ML-HSE06 predicts that CsBa6Sc3Bi6O20 in P21 has an electronic permittivity of 4.34.
ML-HSE06 gives orthorhombic YBi7Si8O28 in #63 an electronic permittivity of 3.68.
ML-r²SCAN predicts that orthorhombic TiGeO4 in #35 has an electronic permittivity by r2SCAN of 5.38.
ML-r²SCAN gives orthorhombic LaAuO3 in #57 an electronic permittivity of 5.31.